None of the values below was calculated or measured; each is a machine-learned estimate of what the named method would yield. Some random noise has been added.

We report the ML-predicted HSE06 hybrid DFT E_b (positive means attraction) for neutral pair from neutral constituents for Br on Te's site next to interstitial C in ZnTe (F-43m) as 1.6 eV.
The ML-predicted HSE06 hybrid DFT data give the binding energy of the complex for neutral pair from neutral constituents (> 0 is attractive) for substitutional cobalt on the strontium site next to substitutional germanium on the strontium site in tetragonal strontium titanate (#140) as 0.62 eV.
In the ML-predicted HSE06 hybrid DFT description of a Ta-on-Ga substitution complexed with a Se-on-Sb substitution (TaGa–SeSb) in GaSb-I, the E_b for neutral defects (positive means attraction) is 0.7 eV.
Using ML-predicted HSE06 hybrid DFT, we find that the binding energy for neutral pair from neutral constituents (> 0 is attractive) for the P-H pair (P_O–H_i) in beta-gallium sesquioxide (C2/m) is about 1.5 eV.
What does ML-predicted HSE06 hybrid DFT give for the pairing energy for neutral pair from neutral constituents (positive if bound) of the vacancy–Co complex (Vac(O)–Co(i)) in tetragonal tin monoxide? 1.3 eV.
For Cl at the P position neighboring Si at the P position in zinc-blende indium monophosphide, we find the ML-predicted HSE06 hybrid DFT binding energy (positive if they attract) (between neutral defects) to be 1.7 eV.
The table lists the ML-predicted HSE06 hybrid DFT binding energy (positive if they attract) (between neutral defects) for Zr on Ga's site next to interstitial Pd in CuAu-I ordered InGaAs2 (P-4m2, an ordered alloy) as 1.08 eV.
The pairing energy for neutral defects (energy cost of separating the pair) that ML-predicted HSE06 hybrid DFT assigns to the vacancy-Be pair (v(In)–Be(Zn)) in InGaZnO₄ (P2/m, #10, an ordered alloy) is about 0.3 eV.
Q: What is the ML-predicted HSE06 hybrid DFT binding energy (positive if they attract) (between neutral defects) for Sn on In's site next to interstitial Nb in CuAu-I ordered InGaAs2 (P-4m2, an ordered alloy)? A: 0.3 eV.
